Machine-learning estimates, not calculations

## cubic TmMg (100)/orthorhombic Pb₂OClF (010)
surrogate r²SCAN+rVV10 results
remark: this method failed a lab check: work of separation
interface separation energy: 1.75 J/m^2